Estimates for ideal, clean interfaces

crystal; functional; remark; result
Y3Ge4(001) on Bi2Al4O9(010); ML-predicted r2SCAN+rVV10; this method failed a lab check: work of separation; interface separation energy 0.84 J/m²
Fm-3m LaSe(100) on Immm Na2PtO2(010); ML-predicted r2SCAN+rVV10; this method failed a lab check: work of separation; interface separation energy 1.06 J/m²
ThGe(100) on In(110); ML-predicted r2SCAN+rVV10; -; interface separation energy 1.28 J/m²
CoGe(110) on Al(110); ML-predicted r2SCAN+rVV10; -; interface separation energy 3.04 J/m²
CuInS2(110) on ErAuSn(110); ML-predicted r2SCAN+rVV10; -; interface separation energy 1.54 J/m²
Sr(111)/TiAl-ended Ti3AlC(111) (antiperovskite type); ML-predicted r2SCAN+rVV10; this method has passed no lab check, and failed one on pairs that react; work of interfacial separation per unit area 1.66 J/m²
Ag(111) on Pb(111); ML-predicted r2SCAN+rVV10; -; interface separation energy 1.53 J/m²
P6422 TaSi2(0001) on Fm-3m YP(100); ML-predicted r2SCAN+rVV10; -; interface separation energy 2.25 J/m²